{"formula": "MnCaO", "sg": "P21/c", "case": "N on O's site", "xc": "ML-r2SCAN with HSE06 band edges", "remark": "further charges may be stable", "(-/0) charge transition level above the VBM [eV]": 0.48}
{"formula": "SrSiN2", "sg": "Cmce", "case": "C_N", "xc": "ML-r2SCAN with HSE06 band edges", "remark": "further charges may be stable", "(-/0) charge transition level above the VBM [eV]": 1.54}